Compound, Space group, Case, Theory, Remark, Result
interface between Mo₃Y and amorphous silica, -, -, ML-r2SCAN, a learned potential made the glass; this method failed a lab check, "Φ_m,eff 3.4 eV"
Au₂Pd₇AgYBa₁₂, R3̄m, -, ML-r2SCAN, -, bulk modulus K 25 GPa
Pnma TlAgTe(001) on Fd-3m MgSc2S4(110), -, -, ML-r²SCAN+rVV10, this method failed a lab check, work of separation 0.6 J/m^2
BaPtZn, Pnma, "Zn migration by the vacancy mechanism, path: the easiest", ML-r²SCAN on a learned potential's paths, -, migration energy 1.3 eV